Properties predicted by machine learning for materials that may not exist (not calculations):

When the Ni2Ge/ZnO (10-10) contact is calculated with ML-r2SCAN, the interface energy is 1.40 J/m².

We ran ML-r2SCAN+rVV10 on Cd3BeS4 in I-42m (remark: without LO-TO splitting) and found that its highest zone-center phonon frequency is 486 cm-1.

We ran ML-r2SCAN on Mg3In2O6 in Pmc21 and found that its static dielectric constant is 13.4.

When hexagonal WC (10-10)/orthorhombic Na2PtO2 (011) is calculated with ML-r2SCAN+rVV10 with HSE06 band edges (remark: this method failed a lab check), the electron barrier is 2.44 eV.

When ZnB4O6F2 in P-3 is calculated with ML-r2SCAN+U+rVV10, the shear modulus is 47.8 GPa.

When V12CrGa3 in Pmmm is calculated with ML-r2SCAN, the formation energy is -0.17 eV/atom.

We ran ML-r2SCAN on Na2Rh in P4/mbm and found that its phonon-limited resistivity at 300 K is 15.9 μΩ cm.

When Rh3Si in Pnma is calculated with ML-r2SCAN, the phonon-limited resistivity at 300 K is 73 μΩ cm.

We ran ML-r2SCAN+rVV10 with HSE06 band edges on P4/nmm BaHfN2(001) on P4mm BaTiO3(210) and found that its valence offset (film less substrate) is 1.70 eV.

We ran ML-r2SCAN on Nb2Mn3Pt in R-3m and found that its estimated band gap is 0.00 eV.

We ran ML-r2SCAN+rVV10 on a neutral O vacancy (V_O) in ZnScGaO4 in Imma (oxygen-rich environment) and found that its formation energy is 5.41 eV.

We ran ML-PBEsol on LaZnCuIn in F-43m and found that its formation energy is -0.30 eV/atom.

When the (001) facet of Ti5W in C2/m is calculated with ML-r2SCAN, the work function is 3.40 eV.

We ran ML-r2SCAN+rVV10 on Sn (100) in contact with litharge-structured PbO (001) (remark: this method failed a lab check) and found that its work of separation is 0.36 J/m².

We ran ML-r2SCAN+rVV10 on amorphous Si33Ge20Te47 (remark: a learned potential made the glass) and found that its Young's modulus is 30.7 GPa.

When Pd2CuGe4 in R-3m is calculated with ML-r2SCAN, the estimated band gap is 0.00 eV.

We ran ML-r2SCAN on the (10-14) facet of HoScSe in R-3m and found that its surface energy is 0.83 J/m2.

When the (0001) facet of SrNpZn4Sn2Au2 in P-3m1 is calculated with ML-r2SCAN, the surface energy is 0.87 J/m2.

When Os2Ru3W5O25 in Pnna is calculated with ML-r2SCAN+U, the formation energy is -1.71 eV/atom.

When Tl3NbSe3S in R3m is calculated with ML-r2SCAN (remark: without LO-TO splitting), the highest zone-center phonon frequency is 402 cm-1.

We ran ML-r2SCAN on Sr2MgPt4In3 in P-4m2 and found that its estimated band gap is 0.00 eV.

When 1L ZrS3/Ni (111) is calculated with ML-r2SCAN+rVV10, the unrelaxed work of separation is 2.45 J/m².

We ran ML-HSE06 on Sr3Ge2B6O16 in P-1 and found that its estimated band gap is 6.58 eV.

When the (120) surface of CaAl4S7 in Pmn21 is calculated with ML-r2SCAN+rVV10, the surface energy is 0.64 J/m2.